Ti3Fe8Cu (R3m) / ML-r2SCAN / spin polarization ratio at the Fermi energy (absolute value) 20.5 %
non-crystalline Bi2O3–TiO2–Ta2O5 (38 mol% Bi2O3, 54 mol% TiO2, 8 mol% Ta2O5) / ML-r2SCAN with HSE06's shift (remark: a learned potential made the glass; this method failed a lab check) / n at 633 nm 2.382
CoLi₃K₂O₄ (Pnnm, no. 58) / ML-r2SCAN+U / mh* (∥ c) 14.1 m_e
BaMg₃O₄ (Cmmm, no. 65) / ML-r2SCAN / hole-polaron binding energy Eb 302 meV
Mn2ZnGa3Ag3Au9 (C2/m) / ML-r2SCAN (remark: probably metallic, and in good metals electrons carry most of the heat) / amorphous limit of the lattice thermal conductivity 0.490 W/m-K
Ti₂Mg₂O₇ (P-1, no. 2) / ML-HSE06 / predicted minimum direct band gap 4.72 eV
SnBa₂O₃F₂ (001) (Pnma, no. 62), from the bulk band edges / ML-HSE06 / electron affinity (EA) 1.01 eV
TaIrMg (Pnma, no. 62) / ML-r2SCAN / CIELAB lightness 75.3